{"compound": "CrSi6 (110)", "space_group": "No. 63", "method": "ML-r2SCAN meta-GGA", "mean in-plane tensile surface stress [N/m]": 1.1}
{"compound": "Ba3La2O6", "space_group": "I4/mmm", "system": "(001) surface", "method": "ML-r2SCAN meta-GGA", "mean in-plane tensile surface stress [N/m]": 0.9}
{"compound": "Ge2SnFe2", "space_group": "C2/m", "system": "(113) surface", "method": "ML-r2SCAN+rVV10", "mean in-plane tensile surface stress [N/m]": 0.9}
{"compound": "Rb12Te3H4S7", "space_group": "Pmm2", "system": "(001) surface", "method": "ML-r2SCAN+rVV10", "mean in-plane tensile surface stress [N/m]": 0.1}
{"compound": "PAs3S6 (10-2)", "space_group": "No. 11", "method": "ML-r2SCAN+rVV10", "mean in-plane tensile surface stress [N/m]": 0.1}
{"compound": "Ta3Rh", "space_group": "Pm-3n", "system": "(111) surface", "method": "ML-r2SCAN meta-GGA", "mean in-plane tensile surface stress [N/m]": 3.0}
{"compound": "Sn3FeV2 (111)", "space_group": "No. 65", "method": "ML-r2SCAN meta-GGA", "mean in-plane tensile surface stress [N/m]": 1.2}
{"compound": "CaRe3O6", "space_group": "Cmmm", "system": "(021) surface", "method": "ML-r2SCAN meta-GGA", "mean in-plane tensile surface stress [N/m]": 0.8}
{"compound": "Sr4Ge3O10 (105)", "space_group": "No. 139", "method": "ML-r2SCAN meta-GGA", "mean in-plane tensile surface stress [N/m]": 0.4}
{"compound": "Zr5BN4 (310)", "space_group": "No. 87", "method": "ML-r2SCAN meta-GGA", "mean in-plane tensile surface stress [N/m]": 2.9}
{"compound": "SrCeNaTe3", "space_group": "Cmcm", "system": "(132) surface", "method": "ML-r2SCAN+rVV10", "mean in-plane tensile surface stress [N/m]": 0.4}
{"compound": "TiGeCu (100)", "space_group": "No. 129", "method": "ML-r2SCAN meta-GGA", "mean in-plane tensile surface stress [N/m]": 1.2}
{"compound": "CoCaSi (001)", "space_group": "No. 129", "method": "ML-r2SCAN meta-GGA", "mean in-plane tensile surface stress [N/m]": 0.8}
{"compound": "HoMg2Si2", "space_group": "P1", "system": "(100) surface", "method": "ML-r2SCAN meta-GGA", "mean in-plane tensile surface stress [N/m]": 0.9}
{"compound": "Mo2Sr3N6 (001)", "space_group": "No. 139", "method": "ML-r2SCAN meta-GGA", "mean in-plane tensile surface stress [N/m]": 1.1}
{"compound": "Au2Gd (0001)", "space_group": "No. 191", "method": "ML-r2SCAN meta-GGA", "mean in-plane tensile surface stress [N/m]": 0.3}
{"compound": "CdAg2GeO4 (100)", "space_group": "No. 82", "method": "ML-r2SCAN meta-GGA", "mean in-plane tensile surface stress [N/m]": 0.5}
{"compound": "CdHg2S3 (11-20)", "space_group": "No. 156", "method": "ML-r2SCAN meta-GGA", "mean in-plane tensile surface stress [N/m]": 0.3}
{"compound": "ScNiO2 (11-20)", "space_group": "No. 166", "method": "ML-r2SCAN meta-GGA", "mean in-plane tensile surface stress [N/m]": 0.6}
{"compound": "Ga2InPd2 (10-10)", "space_group": "No. 194", "method": "ML-r2SCAN meta-GGA", "mean in-plane tensile surface stress [N/m]": 0.4}
{"compound": "Pd5TlAs", "space_group": "P4/mmm", "system": "(101) surface", "method": "ML-r2SCAN meta-GGA", "mean in-plane tensile surface stress [N/m]": 1.0}
{"compound": "Ni3Zn2Mg4Se9 (10-1)", "space_group": "No. 11", "method": "ML-r2SCAN+U", "mean in-plane tensile surface stress [N/m]": 0.9}
{"compound": "Dy3Sn4PdPt3", "space_group": "Immm", "system": "(105) surface", "method": "ML-r2SCAN meta-GGA", "mean in-plane tensile surface stress [N/m]": 1.5}
{"compound": "Sr2Mn2TiO8", "space_group": "C2/m", "system": "(010) surface", "method": "ML-r2SCAN+U", "mean in-plane tensile surface stress [N/m]": 0.7}